Estimated by a model fitted to DFT

Calculations on FeNi3(100)/hexagonal niobium nitride (10-10) with ML-predicted r2SCAN+rVV10 yield an interfacial work of separation of 3.5 J/m². With ML-predicted r2SCAN+rVV10, we obtain for strontium(0001)/silicon(110) (remark: this method failed a lab check: work of separation) an interfacial work of separation of 2.1 J/m².